# ML estimates for possibly hypothetical materials

orthorhombic MoTl15As16 (space group Fmm2) by ML-r2SCAN+rVV10 → magnitude of the spin polarisation of the Fermi-level density of states 9.8 %
Ba3VO6 (space group Cmc21) by ML-r2SCAN → energy gain of the FM state over the most stable alternative spin configuration -2 meV per magnetic atom
Y8CuBi4Se3 (space group R-3m) by ML-r2SCAN+rVV10 → density of states at the Fermi level 0.441 per eV per atom
Rb3WO3F3 (space group R3) by ML-r2SCAN → electron DOS effective mass 3.7 m₀
tetragonal Zr3Se (space group I-4) by ML-r2SCAN → density of states at the Fermi energy 0.71 per eV per atom
trigonal PbCuHgF6 (space group P-31c) by ML-r2SCAN shifted to the HSE06 gap → α_direct at λ = 589 nm 0.0 per μm
monoclinic Ca3Te2O9 (space group C2/c) by ML-HSE06 → estimated SOC-corrected band gap 4.02 eV
Y3PtAg2 (space group P-3m1) by ML-r2SCAN → longitudinal sound velocity 3.95 km s⁻¹
cubic CuAlCr4Se8 (space group F-43m) by ML-r2SCAN → estimated V(dE_g/dV) 0.74 eV
monoclinic LaMoO4F (space group P21/c) by ML-r2SCAN → bulk modulus 72 GPa
Ba5Bi2O9Cl2 (space group P63/mmc) by ML-r2SCAN → ∂Eg/∂p 17 meV/GPa
Au3LaN4 (gold lanthanum nitride) (space group Cm), antisite N on the Au sublattice by ML-HSE06 (remark: further charges may be stable) → charge-state transition level (0/1-) under the CBM 0.30 eV
triclinic Ag4BaFe3(PO4)4 (space group P-1) by ML-r2SCAN+U → energy gain of the FM state over the most stable alternative spin configuration -4 meV per magnetic atom
monoclinic KTl2CrCl6 (space group P21/c) by ML-r2SCAN+U+rVV10 → estimated SOC-corrected band gap 2.53 eV
Na3P (space group Fm-3m) by ML-r2SCAN+rVV10 shifted to the HSE06 gap → α_direct at λ = 589 nm 5.1 per μm
tetragonal Sr6AlNi3Ge8 (space group P-4m2) by ML-r2SCAN → width of the photon-energy range with hyperbolic dispersion 0.064 eV